Sr2CoSi2O7 (C2/c), at 300 K by ML-r2SCAN+U => coherences' conductivity κ_C as a percentage of total lattice thermal conductivity 16.2
La3NS3 (No. 62), calculated at 300 K by ML-r²SCAN => coherences' conductivity κ_C as a percentage of total lattice thermal conductivity 10.6
K2Na4Zn2CdP4 (No. 81), calculated at 300 K by ML-r2SCAN+rVV10 => coherences' conductivity κ_C as a percentage of total lattice thermal conductivity 20.4
Ba4SrCaTl4As8 (C2), at 300 K by ML-r2SCAN+rVV10 => coherences' conductivity κ_C as a percentage of total lattice thermal conductivity 14.1
YPaO4 (No. 141), calculated at 300 K by ML-r²SCAN => coherences' conductivity κ_C as a percentage of total lattice thermal conductivity 6.0
Cr4GeO8 (No. 216), calculated at 300 K by ML-r²SCAN => coherences' conductivity κ_C as a percentage of total lattice thermal conductivity 0.6
Mn3Zn5Se6S2 (No. 9), calculated at 300 K by ML-r2SCAN+rVV10 => coherences' conductivity κ_C as a percentage of total lattice thermal conductivity 1.9
MnHf4(AsO4)6 (No. 148), calculated at 300 K by ML-r2SCAN+U => coherences' conductivity κ_C as a percentage of total lattice thermal conductivity 37.0
Ba4Mn3O10 (No. 64), calculated at 300 K by ML-r2SCAN+U => coherences' conductivity κ_C as a percentage of total lattice thermal conductivity 12.9
Cu4MgZnSn2S8 (No. 111), calculated at 300 K by ML-r²SCAN => coherences' conductivity κ_C as a percentage of total lattice thermal conductivity 2.3
Na3LiMg4S6O2 (P21/c), at 300 K by ML-r²SCAN => coherences' conductivity κ_C as a percentage of total lattice thermal conductivity 24.9
LiSrSi3O3N3 (C2/c), at 300 K by ML-r²SCAN => coherences' conductivity κ_C as a percentage of total lattice thermal conductivity 13.1
ZrVO4F (No. 12), calculated at 300 K by ML-r²SCAN => coherences' conductivity κ_C as a percentage of total lattice thermal conductivity 22.7
Cs2AgF6 (No. 225), calculated at 300 K by ML-r2SCAN+U => coherences' conductivity κ_C as a percentage of total lattice thermal conductivity 16.2
AgAs3O8 (No. 12), calculated at 300 K by ML-r2SCAN+U => coherences' conductivity κ_C as a percentage of total lattice thermal conductivity 15.5
BaCa2MgO4 (No. 166), calculated at 300 K by ML-r²SCAN => coherences' conductivity κ_C as a percentage of total lattice thermal conductivity 12.2
Zn2WO3F4 (No. 9), calculated at 300 K by ML-r²SCAN => coherences' conductivity κ_C as a percentage of total lattice thermal conductivity 22.4
CaBr2 (No. 166), calculated at 300 K by ML-r2SCAN+rVV10 => coherences' conductivity κ_C as a percentage of total lattice thermal conductivity 2.5
CoSbO4 (No. 65), calculated at 300 K by ML-r2SCAN+U => coherences' conductivity κ_C as a percentage of total lattice thermal conductivity 0.4
Sr7MgTa32O88 (No. 149), calculated at 300 K by ML-r²SCAN => coherences' conductivity κ_C as a percentage of total lattice thermal conductivity 28.4
YCuS2 (No. 19), calculated at 300 K by ML-r²SCAN => coherences' conductivity κ_C as a percentage of total lattice thermal conductivity 25.2
ZnNiPd2O6 (No. 65), calculated at 300 K by ML-r2SCAN+U => coherences' conductivity κ_C as a percentage of total lattice thermal conductivity 1.6
A-site-ordered perovskite LaMn3Cr4O12, calculated at 300 K by ML-r2SCAN+U => coherences' conductivity κ_C as a percentage of total lattice thermal conductivity 3.4
LaGa2P3 (No. 36), calculated at 300 K by ML-r2SCAN+rVV10 => coherences' conductivity κ_C as a percentage of total lattice thermal conductivity 2.2